compound; space group; functional; result
PdRh2La; R-3m, no. 166; ML-r²SCAN; C_abs/V of a small sphere in water (700–1350 nm) 3.36 μm²/μm³
CaCu3MnTc3O12; R-3; ML-r2SCAN+U; volume 10.4 Å³ per atom